Surrogate-model predictions (not calculations):

[ML-r2SCAN+U] ZrV₂O₆ (Pbcn, #60), neutral Vac_V defect, V-rich: E_form = 5.97 eV
[ML-r2SCAN+rVV10] Li₂CN₂ (P3̄c1, #165), at 300 K: lattice thermal conductivity κ_pure of isotopically pure material = 11.3 W/m·K
[ML-r2SCAN+U] Cs₄BiFeO₆ (Amm2, #38) (remark: without LO-TO splitting): highest optical phonon frequency at Γ = 655 cm⁻¹
[ML-r2SCAN with hybrid band edges] 4H-SiC–a-Ge₀.₉Ho₀.₁O₁.₉₅ interface (remark: a learned potential made the glass; this method failed a lab check; 4f levels left out): conduction-band offset ΔEc (barrier for electrons) = 0.02 eV
[ML-HSE06+D3] Zn₄O₃Br₂ (Pbam, #55): predicted E_gap = 3.34 eV
[ML-r2SCAN] Ni2Ir (C2/m): ħω_p = 4.70 eV
[ML-r2SCAN+rVV10 with HSE06 band edges] Fm-3m Mg2Si(111) on F-43m ZnTe(100), fit 3: valence-band offset (Mg₂Si minus ZnTe) = 0.57 eV
[ML-r2SCAN and r2SCAN+rVV10] TlScSiSeS₃ (P2₁2₁2₁, #19): static dielectric constant ε0 = 16.5